Estimated by a model fitted to DFT

Compound; Theory; Remark; Work of interfacial separation [J/m²]
P6222 TaGe2(10-11) on Fm-3m GeTe(111); estimated r²SCAN+rVV10; this method failed a lab check: work of separation; 1.27
Im-3m Fe(100) on Ccce AuSn4(010); estimated r²SCAN+rVV10; -; 2.98
TaNi₂ (110)/NiSb₂ (010) stack; estimated r²SCAN+rVV10; -; 2.57
Im-3m Nb(110) on P63/mmc NiAs(10-11); estimated r²SCAN+rVV10; -; 3.98
P63/mmc Ta4AlC3(0001) on F-43m ZrCoBi(110); estimated r²SCAN+rVV10; this method failed a lab check: work of separation; 3.47
Ni₂B (101)/Ta₂Si (101) stack; estimated r²SCAN+rVV10; -; 4.68
LaRu₂ (110)/TaN (101̄1) (P6̄2m) stack; estimated r²SCAN+rVV10; -; 3.62
K₂HgO₂ (001)/Ag₂ZnSnS₄ (001) stack; estimated r²SCAN+rVV10; -; 0.58
MgB₂ (101̄1)/SnF₃ (110) stack; estimated r²SCAN+rVV10; this method failed a lab check: work of separation; 2
Pnma Co2Si(001) on Pm-3n Mo3Ga(110); estimated r²SCAN+rVV10; -; 4.98
HfN (100)/Pt₅Se₄ (001) stack; estimated r²SCAN+rVV10; -; 2.2
ErSb (100)/Ba₂CaWO₆ (110) stack; estimated r²SCAN+rVV10; this method failed a lab check: work of separation; 1.32